Yes — the room-temperature ML-estimated average atomic volume of Cr3Au2O12 is 14.60 Å³.

So the ML-estimated volume per atom of Eu3SiHCl3O4 is 17.23 Å³ per atom.

Short answer: ML-estimated atomic volume of CsZrAgO3 is 16.90 Å³/atom.

Among its properties, KTe3Os3 has an ML-estimated volume per atom of 25.5 Å³.